Surrogate-model predictions

ML-predicted r2SCAN+rVV10 run on P63/mcm Zr5Al3C(0001) on Fm-3m GeTe(111) (remark: this method failed a lab check: work of separation) finished: separation work = 2.49 J/m²
ML-predicted r2SCAN+rVV10 run on P4/mmm CoPt(001) on I4/m Nb21S8(110) finished: separation work = 4.46 J/m²